Output of a DFT surrogate for possibly hypothetical materials

| Crystal | Space group | System | Method | Remark | Acceptor ionization energy (−/0) [eV] |
|---|---|---|---|---|---|
| CaZnO2 | Pna2_1, #33 | Li substitutional on Ca | ML-r2SCAN with HSE06 band edges | further charges may be stable | 1.07 |